Calculated results with some random noise added

| crystal | space group | system | theory | result |
|---|---|---|---|---|
| wurtzite GaN | - | Al on Ga's site next to Zn on Ga's site | approximate HSE06 | energy lowering upon pairing, Al_Ga(0) + Zn_Ga(-1) → Al_Ga–Zn_Ga(-1) 0.06 eV |
| 4H-SiC | - | C occupying one Si site immediately neighbouring the H_i defect | approximate HSE06 | binding energy with the Fermi level at the conduction band's bottom 0.88 eV |
| monoclinic HfO2 | P21/c | first-neighbour pair formed by the Sc_Hf substitutional defect and the V_O defect | approximate HSE06 | defect-pair binding energy for Sc_Hf(0) + v_O(+2) → Sc_Hf–v_O(+2) 0.52 eV |
| Hf0.5Zr0.5O2 in hafnia's polar orthorhombic form, with Hf and Zr in alternate (001) planes | - | Sc_Hf substitutional defect as a nearest neighbour of one Ta atom in place of a host Hf atom | approximate HSE06 | binding energy of the complex formed via Sc_Hf(0) + Ta_Hf(+1) → Sc_Hf–Ta_Hf(+1) 0.3 eV |
| α-quartz SiO2 | - | complex of a vacant O site and Hf on the Si sublattice at nearest-neighbour separation | approximate HSE06 | complex binding energy with E_F at the conduction band's bottom 0.78 eV |